Calculated results with some random noise added

We ran approximate DFT-r2SCAN on Si-vacancy-assisted migration of Si-site Ge in 4H-SiC (2- charge state, unpaired electrons: 2) and found that its migration barrier within the (0 0 1) plane is 3.32 eV.